Properties predicted by machine learning for materials that may not exist (not calculations).

At the ML-r²SCAN level, non-crystalline Mg-Ca-B-O (cation ratio Mg:Ca:B = 66:24:10) (remark: a learned potential made the glass) shows a static relative permittivity of 10.6.

According to ML-r2SCAN+U, MgAl2CrTe4S2O24 (space group Pmc21) (remark: without LO-TO splitting) has a highest-frequency Γ mode without LO–TO splitting of 1149 cm⁻¹.

At the ML-HSE level, non-crystalline germanium-arsenic-selenium (12 at.% Ge, 21 at.% As and 67 at.% Se) (remark: a learned potential made the glass) shows an estimated Eg excluding tail states of 2.30 eV.

At the ML-r²SCAN level, non-crystalline silicon-carbon-oxygen (46 at.% Si, 45 at.% C and 9 at.% O, density 2.358 g/cm³) (remark: a learned potential made the glass) shows a static relative permittivity of 10.2.